Machine-learning estimates, not calculations

When a CrB-type TaB(010)/fcc Au(111) junction is calculated with surrogate r2SCAN+rVV10, the work of separation is 3.81 J m⁻².
We ran surrogate r2SCAN+rVV10 on a hexagonal NbSe₂(0001)/trigonal SrMg₂Sb₂(101̄1) junction (remark: this method failed a lab check: work of separation) and found that its work of separation is 0.62 J m⁻².